Surrogate-model predictions

* Pm-3m LaB6(111) on P63/mmc K3P(0001): estimated r2SCAN+rVV10 (remark: this method failed a lab check: work of separation) W_sep 1 J/m^2
* P4_2/mnm TiO2(100) with a Pm-3m ZrRu(100) overlayer: estimated r2SCAN+rVV10 (remark: this method failed a lab check: work of separation) W_sep 2.8 J/m^2
* Pm-3m Fe4N(111) with a P-6m2 WC(10-10) overlayer: estimated r2SCAN+rVV10 W_sep 5.4 J/m^2
* Pnma TiSi(001) with a Pm-3m SmRh(111) overlayer: estimated r2SCAN+rVV10 W_sep 3.3 J/m^2
* Fm-3m GeTe(100) with an I4/mmm Pt2Si(101) overlayer: estimated r2SCAN+rVV10 (remark: this method failed a lab check: work of separation) W_sep 1.3 J/m^2
* P6_3/mmc Co(10-10) with a Pm-3m RuAl(110) overlayer: estimated r2SCAN+rVV10 W_sep 4.2 J/m^2
* Im-3m Fe(100) with a C2/m TaAs2(10-1) overlayer: estimated r2SCAN+rVV10 W_sep 2.7 J/m^2
* Pm-3n W(100) with a Cmcm Nb2B3(010) overlayer: estimated r2SCAN+rVV10 W_sep 5 J/m^2